Estimated by a model fitted to DFT

Q: What does ML-r²SCAN+rVV10 give for Nb3Al2C(100) deposited on YNi2(100)?
A: The work of interfacial separation is 3.88 J/m^2.

Task: estimate the ML-r²SCAN+rVV10 result for TbMg(110) deposited on molybdenum phosphide (0001).
Answer: work of interfacial separation 3.47 J/m^2

Task: estimate the ML-r²SCAN+rVV10 result for titanium monoselenide (10-10) deposited on yttrium antimonide (100).
Answer: work of interfacial separation 0.46 J/m^2

Q: What does ML-r²SCAN+rVV10 give for trivanadium silicide (111) deposited on polonium(100)?
A: The work of interfacial separation is 2.88 J/m^2.

Q: What does ML-r²SCAN+rVV10 give for hexagonal carbon(0001) deposited on iron monosilicide (110) (remark: this method failed a lab check: work of separation)?
A: The work of interfacial separation is 0.3 J/m^2.

Task: estimate the ML-r²SCAN+rVV10 result for NbIr(101) deposited on hafnium silicate (110) (remark: this method failed a lab check: work of separation).
Answer: work of interfacial separation 1.74 J/m^2

Task: estimate the ML-r²SCAN+rVV10 result for Ru5Si3(010) deposited on zirconium(10-10).
Answer: work of interfacial separation 4.74 J/m^2

Task: estimate the ML-r²SCAN+rVV10 result for iridium triarsenide (100) deposited on strontium selenide (100).
Answer: work of interfacial separation 0.49 J/m^2

Task: estimate the ML-r²SCAN+rVV10 result for Cmc21 WP2(021) on P63/mmc Mg(10-10).
Answer: work of interfacial separation 1.81 J/m^2

Task: estimate the ML-r²SCAN+rVV10 result for Im-3m Nb(110) on P3121 BeF2(10-10) (remark: this method failed a lab check: work of separation).
Answer: work of interfacial separation 0.95 J/m^2

Task: estimate the ML-r²SCAN+rVV10 result for I4/mcm TiSb2(101) on Fm-3m ScSe(100).
Answer: work of interfacial separation 1.04 J/m^2

Task: estimate the ML-r²SCAN+rVV10 result for La2BiO2(101) deposited on InGaAs2(100) [zincblende (110)] (remark: this method failed a lab check: work of separation).
Answer: work of interfacial separation 0.81 J/m^2

Task: estimate the ML-r²SCAN+rVV10 result for a film of vanadium(110) on magnesium diboride (10−11) (aluminium diboride type) (remark: this method has passed no lab check, and failed one on pairs that react).
Answer: work of separation (WoS) 4.37 J/m^2

Q: What does ML-r²SCAN+rVV10 give for C2/m Ni3Sn4(001) on P-6m2 ZrTe(10-10)?
A: The work of interfacial separation is 0.91 J/m^2.

Q: What does ML-r²SCAN+rVV10 give for zirconium nitride (100) deposited on cesium dichloroiodide (01-12) (remark: this method failed a lab check: work of separation)?
A: The work of interfacial separation is 1.58 J/m^2.

Task: estimate the ML-r²SCAN+rVV10 result for Pm-3m RuAl(110) on Imma NiFe2O4(100) [spinel (110)] (remark: this method failed a lab check: work of separation).
Answer: work of interfacial separation 2.17 J/m^2

Q: What does ML-r²SCAN+rVV10 give for palladium(110) deposited on silver metagermanate (010) (remark: this method failed a lab check: work of separation)?
A: The work of interfacial separation is 1.99 J/m^2.

Q: What does ML-r²SCAN+rVV10 give for barium hexafluorosilicate (11-20) deposited on rhombohedral gallium oxide (10-11)?
A: The work of interfacial separation is 0.48 J/m^2.

Q: What does ML-r²SCAN+rVV10 give for a film of thallium(0001) on Y-terminated yttrium diboride (0001) (aluminium diboride type) (remark: this method has passed no lab check, and failed one on pairs that react)?
A: The work of separation (WoS) is 1.6 J/m^2.

Task: estimate the ML-r²SCAN+rVV10 result for Zr2Ni(211) deposited on LaRh(010).
Answer: work of interfacial separation 2.4 J/m^2

Task: estimate the ML-r²SCAN+rVV10 result for P63/mmc Mg(10-10) on Fd-3m PrMg2(100).
Answer: work of interfacial separation 1.56 J/m^2

Task: estimate the ML-r²SCAN+rVV10 result for Pd(001) on CaCO3(10−14) (calcite structure) (remark: this method failed a lab check: a work of adhesion's change between two substrates).
Answer: work of separation (WoS) 0.77 J/m^2

Task: estimate the ML-r²SCAN+rVV10 result for Im-3m Fe(110) on R-3m Ca2AsI(10-14) (remark: this method failed a lab check: work of separation).
Answer: work of interfacial separation 1.47 J/m^2

Task: estimate the ML-r²SCAN+rVV10 result for Fm-3m HfN(100) on P63/mmc Ti2AlN(10-10).
Answer: work of interfacial separation 1.39 J/m^2

Task: estimate the ML-r²SCAN+rVV10 result for TaIr3(111) deposited on tungsten carbide (10-10).
Answer: work of interfacial separation 5.1 J/m^2

Task: estimate the ML-r²SCAN+rVV10 result for rubidium azide (101) deposited on zinc chloride (110).
Answer: work of interfacial separation 0.7 J/m^2

Task: estimate the ML-r²SCAN+rVV10 result for F-43m SiC(110) on P-3m1 MgI2(0001).
Answer: work of interfacial separation 0.27 J/m^2

Task: estimate the ML-r²SCAN+rVV10 result for chromium(100) deposited on RbYS2(10-14) (remark: this method failed a lab check: work of separation).
Answer: work of interfacial separation 0.8 J/m^2

Q: What does ML-r²SCAN+rVV10 give for tantalum carbide (100) deposited on NbIr3(100)?
A: The work of interfacial separation is 3.67 J/m^2.

Task: estimate the ML-r²SCAN+rVV10 result for a film of molybdenum(110) on O-terminated PtCoO2(0001) (delafossite type) (remark: this method has passed no lab check, and failed one on pairs that react).
Answer: work of separation (WoS) 4.33 J/m^2

Q: What does ML-r²SCAN+rVV10 give for tantalum diboride (10-11) deposited on Ni3Ge(110)?
A: The work of interfacial separation is 4.36 J/m^2.

Q: What does ML-r²SCAN+rVV10 give for P63/mmc PtSn(10-11) on Fm-3m Pd(110)?
A: The work of interfacial separation is 3.42 J/m^2.